ML estimates for materials that may not exist (not calculations):

At the ML-r²SCAN+rVV10 level, ZnSiP2 (P-4m2) shows a bulk modulus of 96 GPa.
At the ML-r²SCAN and r²SCAN+rVV10 level, MgCaBaAsP (Cmc21) shows an electronic permittivity of 7.69.
At the ML-GGA-PBEsol level, a Co3Au3Ag2(114) slab (Immm) shows a surface energy of 1.27 J/m2.
At the ML model of an optimally tuned hybrid with spin-orbit coupling level, ZnGeS3 (Cm) shows a predicted band gap of 2.67 eV.
According to ML-r²SCAN+rVV10, the (0001) surface of Ti2Bi4S3O2 (P63/m) has a surface energy of 0.24 J/m2.
According to ML-r²SCAN, amorphous Al2O3 with a crystalline HfSc overlayer, interfacial oxygen 4.5 nm⁻² (remark: a learned potential made the glass) has a unrelaxed work of separation of 3.38 J/m².
At the ML-r²SCAN+rVV10 with HSE06 band edges level, a NbAs2 (20-1) contact to Cu2CdSiTe4 (001) (remark: this method failed a lab check) shows an electron barrier of 0.70 eV.
According to ML-r²SCAN, the (10-13) surface of Zr2TaC2 (P3m1) has a work function of 3.59 eV.
According to ML-r²SCAN+rVV10 with HSE06 band edges, the KN3 (100)/trigonal La2O3 (0001) heterojunction has a valence offset (film less substrate) of -0.18 eV.
According to ML-r²SCAN, an IrNd6Te2(10-10) slab (P-62m) has a work function of 2.84 eV.
According to ML-r²SCANh, CoK2O3 (Aem2) has a formation energy of -1.46 eV/atom.
According to ML-r²SCAN, a-FeSiB (atomic ratio Fe:Si:B = 80:9:11) (remark: a learned potential made the glass; the modulus is about 15% above a fully relaxed glass's) has a Young's modulus of 160 GPa.